Calculated results with some random noise added

| Compound | Case | Theory | Binding energy (positive = bound) for neutral pair from neutral constituents [eV] |
|---|---|---|---|
| α-alumina | copper interstitial adjacent to substitutional calcium on the aluminum site (Cu_i–Ca_Al) | approximate hybrid DFT (HSE06) | 7.44 |